# ML estimates (not first-principles results)

Q: What does ML-DFT-r2SCAN give for EuSi2 on a CdS(0001) substrate?
A: The specific interface energy γ_i is -1.36 J/m².

Q: What does ML-r2SCAN+rVV10 with HSE06 band edges give for hexagonal Zn(0001)/β-TeO3(0001) (remark: this method failed a lab check)?
A: The barrier height Φ_Bn is -0.24 eV.

Task: estimate the ML-r2SCAN+U and HSE06 result for Cr1 Cs2 F6 (Fm-3m, cubic).
Answer: ε_inf 2.13

Q: What does ML-RPBE give for the (010) C1 Hf3 N2 surface (Immm, orthorhombic)?
A: The ΔE_ads(CO) at the RPBE level is -0.74 eV.

Task: estimate the ML-r2SCAN+rVV10 result for orthorhombic RuP2(101) covered by orthorhombic CsS(010) (remark: this method failed a lab check).
Answer: work of separation per unit area 0.85 J/m²

Task: estimate the ML-r2SCAN+rVV10 with HSE06 band edges result for Sb(0001) deposited on PbF2(111) (fluorite type).
Answer: barrier height Φ_Bn 2.49 eV

Q: What does ML-DFT-r2SCAN give for Ni3Sn3MoW2 (Pnma)?
A: The estimated band gap E_g is 0.00 eV.

Q: What does ML-DFT-r2SCAN give for amorphous Al16Mg62Y22 (remark: a learned potential made the glass)?
A: The ΔE_f is -0.03 eV/atom.

Task: estimate the ML model of a dielectric-dependent hybrid with spin–orbit coupling result for CaSnO3/CaHf0.5Sn0.5O3 on KTaO3(001) (remark: this method failed a lab check).
Answer: ΔE_c (CaHf0.5Sn0.5O3 relative to CaSnO3) 2.04 eV

Task: estimate the ML model of a dielectric-dependent hybrid with spin–orbit coupling result for β-Al0.25In0.25Ga1.5O3/β-AlGaO3 on β-Al0.75In0.5Ga0.75O3(001) (remark: this method failed a lab check).
Answer: ΔE_c (β-AlGaO3 relative to β-Al0.25In0.25Ga1.5O3) 0.80 eV

Q: What does ML-HSE06 on a learned potential's paths give for S vacancy migration in Cs1 Er1 S2 (P63/mmc, hexagonal) (ion charge: -2, path: the easiest)?
A: The activation energy for migration is 1.30 eV.

Task: estimate the ML-DFT-r2SCAN result for the (001) Ba3 O5 Zr1 surface (I-42m, tetragonal).
Answer: surface energy per unit area 0.60 J/m²